Rough figures, taken from calculations and perturbed at random.

The transition level ε(2+/+) measured from the VBM that approximate r²SCAN assigns to a defect pair of a carbon atom occupying an oxygen lattice site and a carbon atom occupying an oxygen lattice site in baddeleyite-type hafnium dioxide (remark: a level of C_O–C_O may be missing) is about 2.7 eV.
Next is a defect pair of a lithium atom occupying an aluminum lattice site and a zinc atom occupying an aluminum lattice site in wurtzite aluminum nitride (P6_3mc, #186), where approximate HSE06 puts the transition level ε(+/0) measured from the VBM at 0.68 eV.
Method: approximate r²SCAN; property: transition level ε(0/-) measured from the VBM; structure: In on Ga's site next to a vacancy of Ga in beta-Ga2O3 (C2/m) (remark: In_Ga–v_Ga can rearrange into a lower defect); value: 0.56 eV.
Note on a defect pair of a germanium atom occupying a silicon lattice site and a sodium interstitial in low quartz (silicon dioxide) (remark: the host may rearrange around Ge_Si–Na_i(-1)): transition level ε(+/-) measured from the VBM with approximate r²SCAN is 5.25 eV.
This section concerns a defect pair of a nitrogen atom occupying an oxygen lattice site and a vacancy on the oxygen sublattice in A-type lanthanum(III) oxide (remark: a level of N_O–v_O may be missing), whose transition level ε(2+/+) measured from the VBM in approximate HSE06 is 1.78 eV.
The table lists the approximate PBE0 transition level ε(0/-) measured from the VBM for a defect pair of a sulfur atom occupying a nitrogen lattice site and a vacancy on the aluminum sublattice in w-aluminum nitride (remark: S_N–v_Al can rearrange into a lower defect) as 2.76 eV.
For a defect pair of a calcium atom occupying a hafnium lattice site and a tungsten atom occupying a hafnium lattice site in monoclinic hafnium dioxide (remark: the host may rearrange around Ca_Hf–W_Hf(+2)), the transition level ε(2+/0) measured from the VBM at the approximate PBE0 level of theory is about 1.41 eV.
The transition level ε(-/2-) measured from the VBM obtained with approximate HSE06 for a vacancy on the aluminum sublattice in cubic aluminum arsenide (remark: v_Al can rearrange into a lower defect) is 1.03 eV.
